Machine-learning estimates (not simulated directly):

We ran ML-r²SCAN+rVV10 on CoSiTe4 (space group P1) and found that its highest phonon frequency ω_max is 383 cm⁻¹.

When Os6PdTa5 (space group Immm) is calculated with ML-r2SCAN, the Curie–Weiss temperature is 69 K.